Crystal & Symmetry & System & Theory & Remark & Result \\
\hline
Ge1 Mg1 Rh2 & Fm-3m & - & ML-r²SCAN & - & magnetic moment 0.000 μB/atom \\
Bi1 Pd8 Sb2 & P-1 & - & ML-r²SCAN & - & interband ε2 (1.5 eV) 22.9 \\
La2Ir9In & Cmmm & - & ML-r²SCAN & - & rms Fermi velocity 3.10 ×10⁵ m/s \\
O1 Se1 Sn1 & I212121 & - & ML-r2SCAN + spin-orbit coupling & - & conduction spin splitting coefficient α 0.1065 eV Å \\
CaNi3Si & P4/nmm & - & ML-r²SCAN & - & reflectance (450 nm) 55.4 % \\
C8H11N5 & P-1 & - & ML-HSE & - & estimated band gap with spin-orbit coupling 4.75 eV \\
Mn2 Pd1 Te3 & P21/m & - & ML-r2SCAN+rVV10 & - & reflectance (550 nm) 37.0 % \\
Ba3Ho2Cu2HfO10 & C2/m & - & ML-r2SCAN shifted to the HSE06 gap & - & onset of direct absorption at 10 per μm 3.94 eV \\
Sr8Mg8Al3Ge & Pmma & - & ML-r²SCAN & - & elastic constant (C13) 16 GPa \\
Al1 Ba1 Bi1 O4 & P21/m & at 300 K & ML-r²SCAN & - & four phonon percent of heat carrying phonons scattering 20.4 \\
Mn4 Pt3 Rh1 Sr2 & P-4m2 & - & ML-r²SCAN & - & interband ε2 (5 eV) 5.80 \\
gadolinium orthogallate (100) covered by platinum diarsenide (100) & - & - & ML-r2SCAN+rVV10 with HSE06 band edges & 4f levels left out & conduction offset (film less substrate) -1.80 eV \\
Pt4 Sn3 Sr2 Zr1 & P-4m2 & - & ML-r²SCAN & - & states at the Fermi level 0.519 per eV per atom \\
La3Y4MgSi2Ni4 & Pmn21 & - & ML-r²SCAN & - & resistivity times mean free path along worst axis 55 ×10⁻¹⁶ Ω m² \\
Co1 Mo4 & I4/m & - & ML-r²SCAN & - & Poisson ratio 0.310 \\
Cu1 S1 Sc2 & Cmcm & - & ML-r2SCAN+rVV10 & - & states at Fermi level 0.515 per eV per atom \\